{"compound": "orthorhombic KPdPaS3", "space_group": "Cmcm", "method": "ML-r2SCAN+rVV10 shifted to the HSE06 gap", "refractive index n (λ → ∞)": 2.7}
{"compound": "monoclinic C3H7N3O3Te", "space_group": "P21/c", "method": "ML-r2SCAN+rVV10 shifted to the HSE06 gap", "refractive index n (λ → ∞)": 1.8}
{"compound": "orthorhombic K4Be(NH2)6", "space_group": "Fdd2", "method": "ML-r2SCAN shifted to the HSE06 gap", "refractive index n (λ → ∞)": 1.60}
{"compound": "monoclinic La2YVS6", "space_group": "P21/c", "method": "ML-r2SCAN shifted to the HSE06 gap", "refractive index n (λ → ∞)": 2.6}
{"compound": "trigonal AcThPO2", "space_group": "P3m1", "method": "ML-r2SCAN shifted to the HSE06 gap", "refractive index n (λ → ∞)": 2.6}
{"compound": "rhombohedral PbBiF6", "space_group": "R-3", "method": "ML-r2SCAN shifted to the HSE06 gap", "refractive index n (λ → ∞)": 1.7}
{"compound": "orthorhombic SrB2S6", "space_group": "Cmce", "method": "ML-r2SCAN+rVV10 shifted to the HSE06 gap", "refractive index n (λ → ∞)": 2.2}
{"compound": "monoclinic K2NaBaF6", "space_group": "P21/c", "method": "ML-r2SCAN shifted to the HSE06 gap", "refractive index n (λ → ∞)": 1.55}
{"compound": "monoclinic Yb4Nb6Si2Te2O23", "space_group": "C2", "method": "ML-r2SCAN shifted to the HSE06 gap", "refractive index n (λ → ∞)": 2.2}
{"compound": "CsSb4N7", "space_group": "Pnma", "method": "ML-r2SCAN shifted to the HSE06 gap", "refractive index n (λ → ∞)": 2.4}
{"compound": "monoclinic C2H5N3O2", "space_group": "P21", "method": "ML-r2SCAN+rVV10 shifted to the HSE06 gap", "refractive index n (λ → ∞)": 1.7}
{"compound": "monoclinic Fr2Cr3Cl2F6", "space_group": "P21/c", "method": "ML-r2SCAN+U shifted to the HSE06 gap", "refractive index n (λ → ∞)": 1.6}
{"compound": "trigonal RbTlPuF6", "space_group": "P-31c", "method": "ML-r2SCAN+U shifted to the HSE06 gap", "refractive index n (λ → ∞)": 1.51}
{"compound": "orthorhombic Cs2SeOF4", "space_group": "Cmcm", "method": "ML-r2SCAN shifted to the HSE06 gap", "refractive index n (λ → ∞)": 1.58}
{"compound": "orthorhombic CdMn2O(SO4)2", "space_group": "Pnma", "method": "ML-r2SCAN+U shifted to the HSE06 gap", "refractive index n (λ → ∞)": 1.7}
{"compound": "NaTlHAsO3", "space_group": "C2", "method": "ML-r2SCAN shifted to the HSE06 gap+SOC", "refractive index n (λ → ∞)": 1.9}
{"compound": "monoclinic SmSc3Se6", "space_group": "P21/m", "method": "ML-r2SCAN shifted to the HSE06 gap", "refractive index n (λ → ∞)": 2.9}
{"compound": "orthorhombic RbCdCl3 (rubidium cadmium chloride)", "space_group": "Pnma", "method": "ML-r2SCAN+rVV10 shifted to the HSE06 gap", "refractive index n (λ → ∞)": 1.8}
{"compound": "tetragonal Li5GeBiSe6", "space_group": "P-4", "method": "ML-r2SCAN shifted to the HSE06 gap+SOC", "refractive index n (λ → ∞)": 2.5}
{"compound": "NaZnInF6", "space_group": "P42nm", "method": "ML-r2SCAN shifted to the HSE06 gap", "refractive index n (λ → ∞)": 1.44}
{"compound": "monoclinic CrAuF6", "space_group": "P21/c", "method": "ML-r2SCAN shifted to the HSE06 gap", "refractive index n (λ → ∞)": 1.9}
{"compound": "orthorhombic Zr2OsPdO8", "space_group": "Cmmm", "method": "ML-r2SCAN shifted to the HSE06 gap", "refractive index n (λ → ∞)": 2.7}
{"compound": "rhombohedral LiSc2TaO6", "space_group": "R3", "method": "ML-r2SCAN shifted to the HSE06 gap", "refractive index n (λ → ∞)": 2.0}
{"compound": "monoclinic Y6Ga7Co5Pt2O30", "space_group": "P21/c", "method": "ML-r2SCAN+U shifted to the HSE06 gap", "refractive index n (λ → ∞)": 2.2}
{"compound": "monoclinic ScWO4F", "space_group": "C2/m", "method": "ML-r2SCAN shifted to the HSE06 gap+SOC", "refractive index n (λ → ∞)": 1.8}
{"compound": "Li3SbSe4", "space_group": "Pmn21", "method": "ML-r2SCAN+rVV10 shifted to the HSE06 gap", "refractive index n (λ → ∞)": 2.3}
{"compound": "tetragonal Ca8AuSb5", "space_group": "I-4", "method": "ML-r2SCAN+rVV10 shifted to the HSE06 gap", "refractive index n (λ → ∞)": 3.4}
{"compound": "monoclinic SnSbBS4", "space_group": "P21", "method": "ML-r2SCAN+rVV10 shifted to the HSE06 gap", "refractive index n (λ → ∞)": 2.8}
{"compound": "KEu(CS3)2", "space_group": "Pmc21", "method": "ML-r2SCAN shifted to the HSE06 gap", "refractive index n (λ → ∞)": 2.4}
{"compound": "tetragonal LiBTe2", "space_group": "I-42d", "method": "ML-r2SCAN shifted to the HSE06 gap", "refractive index n (λ → ∞)": 2.7}
{"compound": "monoclinic YAmV2O8", "space_group": "P21", "method": "ML-r2SCAN shifted to the HSE06 gap", "refractive index n (λ → ∞)": 2.1}
{"compound": "triclinic Si20S39", "space_group": "P1", "method": "ML-r2SCAN+rVV10 shifted to the HSE06 gap", "refractive index n (λ → ∞)": 2.2}